Approximate values from a learned model for real and hypothetical materials (not simulated directly):

When RuV2MnBa5O14 in C2 is calculated with ML-r2SCAN+U, the splitting between the top valence band and the next same-spin band is 0.250 eV.

We ran ML-r²SCAN on AgMnSi2O6 in C2/c and found that its splitting between the top valence band and the next same-spin band is 0.006 eV.

When GaMnF5 in C2/m is calculated with ML-r2SCAN+U, the splitting between the top valence band and the next same-spin band is 0.421 eV.

We ran ML-r2SCAN+U+rVV10 on RbCrI3 in P63cm and found that its splitting between the top valence band and the next same-spin band is 0.004 eV.

When NiBa2SeO6 in P21/c is calculated with ML-r2SCAN+U, the splitting between the top valence band and the next same-spin band is 0.005 eV.

When Tm2Mn4Zn4Sb4O23 in P-1 is calculated with ML-r2SCAN+U, the splitting between the top valence band and the next same-spin band is 0.073 eV.

When NaSnCe3S7 in Cm is calculated with ML-r²SCAN, the splitting between the top valence band and the next same-spin band is 0.002 eV.

We ran ML-r2SCAN+rVV10 on GaCrSe3 in Cmc21 and found that its splitting between the top valence band and the next same-spin band is 0.037 eV.

When NiSb2O6 in P42/mnm is calculated with ML-r2SCAN+U, the splitting between the top valence band and the next same-spin band is 0.000 eV.

We ran ML-r2SCAN+U on BaV2O10P2 in Fdd2 and found that its splitting between the top valence band and the next same-spin band is 0.003 eV.

When FeInBa2BTe6 in C2 is calculated with ML-r2SCAN+U, the splitting between the top valence band and the next same-spin band is 0.205 eV.

We ran ML-r2SCAN+U on K2ZnNi2P4O16 in P1 and found that its splitting between the top valence band and the next same-spin band is 0.020 eV.